Learned estimates of DFT results for known or invented materials (not calculations):

formula  symmetry  functional  result
C14H10CoI8O2  C2/m  ML-r2SCAN+rVV10  largest local spin moment inside an integration sphere 2.48 μ_B
Pd15Sn4Te  P4/mmm  ML-r2SCAN meta-GGA  light transmittance τv of a 10 nm layer 16.0 %